Properties predicted by machine learning for materials that may not exist (not calculations):

Within ML-r2SCAN meta-GGA, IrCoCaP2 [C2] is found to have an elastic stiffness constant C33 of 193 GPa.